Surrogate-model predictions

[ML-r²SCAN+rVV10] I4/mcm V5Si3(100) on I4/mmm HfH2(112): work of separation W_sep = 3.3 J/m2
[ML-r²SCAN+rVV10] MnBi(101̄0) [P6₃/mmc] on top of LaSe(100) [Fm3̄m]: work of separation W_sep = 1 J/m2
[ML-r²SCAN+rVV10] Sr(001)/Ga-terminated 211 MAX-type Ti₂GaC(0001) interface (remark: this method has passed no lab check, and failed one on pairs that react): work of separation W_sep = 1.6 J/m2
[ML-r²SCAN+rVV10] LaRh₂(110) [Fd3̄m] on top of LuNiSb(110) [F4̄3m] (remark: this method failed a lab check: work of separation): work of separation W_sep = 2.6 J/m2
[ML-r²SCAN+rVV10] Cmcm HfSi2(010) on Pm-3m TmTl(100): work of separation W_sep = 3.7 J/m2
[ML-r²SCAN+rVV10] LiZn(100) [Fd3̄m] on top of V(110) [Im3̄m]: work of separation W_sep = 2.8 J/m2
[ML-r²SCAN+rVV10] NiSb₂(010) [Pnnm] on top of YScO₃(100) [Pnma] (remark: this method failed a lab check: work of separation): work of separation W_sep = 0.9 J/m2
[ML-r²SCAN+rVV10] Ni₃Si(110) [Pm3̄m] on top of TiTc(110) [Pm3̄m]: work of separation W_sep = 4.9 J/m2